Estimates, from a fitted model

# ML-estimated hardness [GPa]; ML-estimated heat of formation [eV per atom]; ML-estimated Debye temperature Θ_D [kelvins]; ML-estimated thermal conductivity k [W m⁻¹ K⁻¹]; ML-estimated point of fusion [K]
Al1 B2 Ni2 | 13.6 -0.37 590 33.5 1500
Bi1 S1 | 1.02 -0.30 170 0.94 960
Al0.53NiCu0.47 | 3.40 -0.39 450 91 1500
Zn0.98Hg0.02S | 1.98 -1.03 330 9.4 1800
O12 S3 Yb2 | 4.65 -2.30 330 3.60 1100
P3 Ru5 | 10.2 -0.52 380 10.4 1800
Cd3 Ni1 O9 Sb2 | 7.1 -1.54 410 3.92 1700
HfZrNbAlVN5 | 16.9 -1.52 590 9.3 2400
Ni11 Sn2 | 3.46 -0.15 370 36.8 1400
Ba1 Ir1 S3 | 3.84 -1.20 230 1.57 1600
Ag1 Ge1 La3 Se7 (space group No. 173) | 3.56 -1.58 230 0.74 1500
Pt1 Ru1 Sm2 Sn2 | 4.72 -0.88 240 6.9 1700
Zr0.67Ti0.33 | 1.86 -0.04 290 18.0 1700
La0.38Sr0.62B6 | 30.7 -0.46 840 33.7 2700
Ti0.47Nb0.53C | 31.0 -0.88 840 40.6 3400
Cu1 Sb2 | 3.73 -0.03 240 26.1 760